Estimates, from a fitted model

# ML-estimated elastic constant C44 [GPa]; ML-estimated Young modulus [GPa]; ML-estimated Debye temperature Θ_D [K]
hydrogen selenide is 4.38, 11.1, 166
NaLiSeO₄ is 24.0, 54, 379
Ti₃.₄₃Ge₀.₅₇ (#223) is 57, 157, 400
TaTiV is 39.1, 106, 243
YCo2B2C is 60, 213, 533
Sr₀.₀₀₁₆Ca₀.₀₇₉₄Mg₀.₀₆₉Al₁.₉Fe₂.₉₂₅Si₃O₁₂ is 93, 235, 715
MnAg₃ is 57, 91, 237
Cs₄GaGeF₁₁ is 10.1, 27.4, 197